The ML-estimated enthalpy of formation ΔH_f exhibited by CoGe3 is -0.10 eV/atom.
Here we consider V5F3, which has an ML-estimated formation enthalpy of -1.68 eV/atom.